Values estimated by a neural network for real and hypothetical materials.

Formula  Symmetry  System  Theory  Remark  Result
ReSO4  Cmcm, #63  -  ML-HSE06  -  predicted bandgap energy 2.37 eV
film of amorphous Hf0.7B0.3O1.85 on GaN  -  -  ML-r2SCAN with hybrid band edges  a learned potential made the glass; this method failed a lab check  electron barrier height 2.38 eV
AlFrS2  C2/c, #15  (110) surface  ML-r2SCAN+rVV10  -  VBM depth below vacuum 4.35 eV
Re6Sr2Te11  R-3c, #167  (01-15) surface, from the bulk band edges  ML-HSE06  -  VBM depth below vacuum 4.75 eV
Cd8Hg7EuSe8Te8  R3m, #160  (11-20) surface  ML-r2SCAN  -  E_surf 0.27 J/m²
amorphous CaO-doped SiO2 (7 mol% CaO)  -  -  ML-r2SCAN+rVV10  a learned potential made the glass  gravimetric density 2.29 g cm⁻³
1L WSSe (Se side down) contacted by Mg(0001)  -  -  ML-r2SCAN+rVV10  -  unrelaxed work of adhesion 0.38 J/m²
amorphous Si45Al35Ta20 oxide  -  -  ML-HSE06  a learned potential made the glass  predicted band gap including tail states 5.00 eV
orthorhombic CuSe2(101)/tetragonal CuInS2(110) interface  -  -  ML-r2SCAN+rVV10  this method failed a lab check  work of interfacial separation 0.57 J/m²
Ag3Hf6Na9RaSe18S  P1, #1  (1-10) surface  ML-r2SCAN  -  E_surf 0.40 J/m²
O-terminated diamond(100) contacted by LaGe  -  -  ML-r2SCAN with HSE06 band edges  this method failed a lab check  electron Schottky barrier 3.76 eV
Ti3Pd5 on 4H-SiC(000-1)  -  -  ML-r2SCAN with HSE06 band edges  this method failed a lab check  electron Schottky barrier 1.39 eV
Ru5P2Se4 bilayer  -  -  ML-r2SCAN+rVV10  this method failed a lab check  interlayer separation energy 0.445 J/m²
Cu2Ga2Se3S  C2  -  ML-r2SCAN  -  isotropic average of the lattice thermal conductivity tensor at 300 K without isotopic disorder (phonon Boltzmann equation, r2SCAN meta-GGA) 7.5 W m-1 K-1
Ac4Al9H3PdO22  Cmc21, #36  -  ML-r2SCAN  without LO-TO splitting  highest Γ-point phonon frequency 2803 cm⁻¹
Ge3Sb8S15  C2/c, #15  -  ML-DD-RSH-CAM with r2SCAN's spin-orbit coupling  -  predicted bandgap energy 1.86 eV
ZnGa2Se3S  P1  -  ML-r2SCAN  -  B_0 45.3 GPa
Ba7Y7Co29Ni2P29  Imm2  -  ML-HSE06  -  predicted bandgap energy 0.00 eV
ZnO(10-10) contacted by AuCu  -  -  ML-r2SCAN with HSE06 band edges  this method failed a lab check  electron Schottky barrier 0.38 eV
Ga27P26N  P1, #1  nitrogen on the gallium site (N_Ga)  ML-r2SCAN with HSE06 band edges  further charges may be stable  (+/0) donor level above the valence band 0.53 eV
Y5Mg3B8  P4/mmm, #123  -  ML-r2SCAN  -  modulus of rigidity 63 GPa
CrTaB2  Amm2, #38  (110) surface  an ML model of the study of adsorption in HSE06 (starting from r2SCAN's structures)  -  ΔE_O* (HSE06) -1.64 eV
TaPtTe3  P3  Te and Pt on each other's sites, charge: 0  ML-r2SCAN  -  site-exchange energy for two neighboring atoms 2.31 eV
Y2CaTe4  R-3m, #166  -  ML-r2SCAN+rVV10  -  predicted bandgap energy 1.43 eV